Values estimated by a neural network for known or invented materials

compound & symmetry & theory & predicted E_g [eV] \\
\hline
orthorhombic Fr₂HgTiO₄ & Fddd, orthorhombic & ML-HSE06 & 3.86 \\
Sr3Sc8Ti3O20 & P-1 & ML-HSE06 & 1.78 \\